Crystal	Space group	Case	Method	Result
AgMg₄Ti₅O₁₆	P1, no. 1	-	ML-r2SCAN meta-GGA	mean longitudinal optical phonon energy 71.3 meV
Sb2Ag3Au	Fmmm	-	ML-r2SCAN meta-GGA	solar energy absorption of an opaque layer 32.6 %
Ba₃AlSn₂F₉	C2/m, no. 12	-	ML-r²SCAN+U	ω_LO,max at Γ 593 cm^-1
RbK₂GdF₆	C2/m, no. 12	-	ML-r²SCAN + SOC	E_g (r2SCAN+SOC) 6.39 eV
Au₂InZn	Pmmn, no. 59	-	ML-r2SCAN meta-GGA	energy of formation including the spin-orbit interaction -0.22 eV per atom
C₈F₄N₄O₂Pb	C222₁, no. 20	(001) surface	ML-r²SCAN+rVV10	estimated surface band gap 3.80 eV
LaAc₃Cl₁₂	P3₁12, no. 151	-	ML-r²SCAN+rVV10 shifted to the HSE06 gap	direct optical absorption coefficient α at λ = 589 nm 0.0 per μm
Ca₂ZnSn₇Pt₄	C2/m, no. 12	-	ML-r2SCAN meta-GGA	spin-orbit-corrected cohesive energy E_coh 3.98 eV per atom